Estimates for ideal, clean interfaces

LaSb (100)/ZrSi$_{2}$ (001); ML-r2SCAN+rVV10; ideal work of separation (W$_{sep}$): 1.3 J/m^2
Nb$_{21}$S$_{8}$ (100)/AgCd$_{2}$GaS$_{4}$ (010); ML-r2SCAN+rVV10 (remark: this method failed a lab check: work of separation); ideal work of separation (W$_{sep}$): 1.9 J/m^2
LaMg (100)/SiC (100) (F$\bar{4}$3m); ML-r2SCAN+rVV10 (remark: this method failed a lab check: work of separation); ideal work of separation (W$_{sep}$): 4.2 J/m^2
LuS (100)/Fe$_{2}$B (001); ML-r2SCAN+rVV10; ideal work of separation (W$_{sep}$): 3.1 J/m^2
Ba(110) on CoSi(001) (FeSi structure); ML-r2SCAN+rVV10 (remark: this method has passed no lab check, and failed one on pairs that react); separation work: 2.2 J/m^2
Cu$_{2}$GeTe$_{3}$ (101)/FeNi (001); ML-r2SCAN+rVV10; ideal work of separation (W$_{sep}$): 2.4 J/m^2
Fm-3m InTe(111) on P4/mmm PdHg(110); ML-r2SCAN+rVV10; ideal work of separation (W$_{sep}$): 1.5 J/m^2
P63/mmc Hf(10-10) on Ccce AuSn4(110); ML-r2SCAN+rVV10; ideal work of separation (W$_{sep}$): 2.9 J/m^2
P63/mmc MoS2(0001) on P3121 AlAsO4(0001); ML-r2SCAN+rVV10; ideal work of separation (W$_{sep}$): 0.3 J/m^2
Ca(001) on BaO(001) (rock salt structure); ML-r2SCAN+rVV10 (remark: this method failed a lab check: a work of adhesion's change between two substrates); separation work: 0.9 J/m^2
Ti$_{2}$GaC (0001)/cubic ZnS (100); ML-r2SCAN+rVV10 (remark: this method failed a lab check: work of separation); ideal work of separation (W$_{sep}$): 3 J/m^2
Nb (110)/NaBiO$_{3}$ (0001); ML-r2SCAN+rVV10 (remark: this method failed a lab check: work of separation); ideal work of separation (W$_{sep}$): 6.8 J/m^2